Task: estimate the ML-r2SCAN+U shifted to the HSE06 gap result for NaCoF4 (space group P21/c).
Answer: birefringence (λ = 589 nm) 0.074